| compound | space group | case | method | remark | result |
|---|---|---|---|---|---|
| orthorhombic Gd3Co2Ge7 | No. 65 | - | ML-r²SCAN | - | E_form -0.56 eV/atom |
| cubic FrPaO3 | No. 221 | - | ML-r2SCAN, averaged at 300 K, over all directions | - | avg. mh* 1.04 m_0 |
| monolayer Bi2Se3 on Bi(01-12) | - | - | ML-r2SCAN+rVV10 | - | work of separation without relaxation 0.35 J m-2 |
| orthorhombic Zn4Cu3As3Se3S2 | No. 31 | substitutional neodymium impurity at the copper site | an ML model of the study of a defect (r2SCAN, against HSE06's band edges) | further charges may be stable | defect formation energy at mid-gap under the most favorable growth conditions 3.12 eV |
| monoclinic BaSr3Hf2O8 | No. 15 | substitutional titanium impurity at the hafnium site, Δμ at the growth limit of lowest defect ΔHf | ML-r2SCAN with HSE06 band edges | further charges may be stable | defect formation energy at mid-gap 0.75 eV |
| a-TiO2-SiO2-Y2O3 (molar ratio 61.1:35.2:3.6) | - | - | an ML model of a learned potential | - | specific mass 3.53 g/cm³ |
| Pd5Sb2 | P63cm | (0001) surface | ML-r²SCAN | - | surface energy per unit area 1.06 J m-2 |
| trigonal Sr2SnSe3 | No. 164 | neutral vacancy on the selenium sublattice, selenium chemical potential at its upper limit | ML-r2SCAN+rVV10 | - | formation energy 3.82 eV |
| LuInN2 | Pna21 | (100) surface | ML-r²SCAN | - | surface energy per unit area 1.48 J m-2 |
| tetragonal HfTiRh4Zn2 | No. 123 | - | ML-r²SCAN | - | incompressibility 206 GPa |
| monoclinic barium metaniobate | No. 8 | temperature: 300 K | ML-r2SCAN+U | - | lattice thermal conductivity κl in the absence of isotopic disorder 2.51 W/(m K) |
| a-HfO2-SrO-SiO2 (molar ratio 38:34:28) | - | - | ML-r2SCAN+rVV10 | a learned potential made the glass | formation energy -3.43 eV/atom |
| a-BaO-GeO2-WO3-In2O3 (molar ratio 40.8:28.3:26.2:4.7) | - | - | ML-r2SCAN with HSE06's shift | a learned potential made the glass; this method failed a lab check | estimated optical band gap Eg from the Tauc plot 4.61 eV |
| Mo3Al2C(100) on top of Si(110) | - | - | ML-r2SCAN+rVV10 | this method failed a lab check | work of separation W_sep 3.24 J m-2 |
| Ba3ZnS4 | P-43m | interstitial H, in the growth that favours it most | ML-r2SCAN with HSE06 band edges | further charges may be stable | defect formation energy at mid-gap 0.96 eV |
| (10-11) trigonal SrCa2Te3 surface | No. 164 | from the bulk band edges | ML-HSE06 | - | IP 4.75 eV |
| amorphous Si60La32Sc8 oxynitride with 22% N | - | - | ML-r²SCAN | a learned potential made the glass | estimated bandgap with tail states 3.46 eV |
| monoclinic Ra3Mo2O9 | No. 15 | - | ML-HSEsol | - | electronic contribution to the dielectric constant 4.18 |
| tetragonal MgTl2Te4 | No. 82 | - | ML-r²SCAN | - | ε∞ (r2SCAN) 10.1 |
| P63/mmc Zn(0001) on Fm-3m LaTe(100) | - | - | ML-r2SCAN+rVV10 | this method failed a lab check | work of separation W_sep 1.08 J m-2 |
| (001) orthorhombic La3Mg4Ge4 surface | No. 71 | - | ML-r²SCAN | - | workfunction 2.58 eV |
| cubic CsNdTe2 | No. 227 | substitutional lanthanum impurity at the cesium site | ML-HSE06 | further charges may be stable; 4f levels left out | (-/0) defect level above the top of the valence band 2.11 eV |
| orthorhombic HfAgIn | No. 59 | - | ML-r²SCAN | - | ωp 4.17 eV |
| A-type sesquioxide-type La2O3(0001)–Ca(001) interface | - | - | ML-r2SCAN+rVV10 with HSE06 band edges | - | φBn 0.70 eV |
| orthorhombic bismuth oxide | No. 62 | neutral vacancy on the oxygen sublattice, oxygen chemical potential at its upper limit | ML-r²SCAN | - | formation energy 3.08 eV |
| monoclinic InAl2As3 | No. 9 | substitutional ruthenium impurity at the arsenic site | ML-r2SCAN+rVV10 with HSE06 band edges | further charges may be stable | (-/0) defect level above the top of the valence band 0.69 eV |
| tetragonal magnesium tin nitride | No. 115 | temperature: 300 | ML-r²SCAN | - | r2SCAN-BTE orientationally averaged lattice thermal conductivity at 300 K in the isotopically pure limit 86 W/(m K) |
| β-In0.25Ga1.75O3/β-AlIn0.5Ga0.5O3 on β-Al0.25Ga1.75O3(010) | - | - | an ML model of a dielectric-dependent hybrid with spin–orbit coupling | this method failed a lab check | valence band discontinuity ΔEv (positive if higher in the first layer) 0.01 eV |
| a-Si65Fe23Al12 | - | - | ML-r²SCAN | a learned potential made the glass; the modulus is about 15% above a fully relaxed glass's | Young's modulus E 140 GPa |
| rock salt-type HfC(001)–Bi(0001) interface | - | - | ML-r2SCAN+rVV10 | this method failed a lab check | work of separation W_sep 0.67 J m-2 |
| amorphous Sn69B13In12Si6 oxide | - | - | ML-r2SCAN+rVV10 | a learned potential made the glass | Young's modulus E 114 GPa |
| Li2Se(110)/CaZn2P2(10-11) heterojunction | - | - | ML-r2SCAN+rVV10 with HSE06 band edges | - | valence band discontinuity ΔEv (positive if higher in the film) -1.65 eV |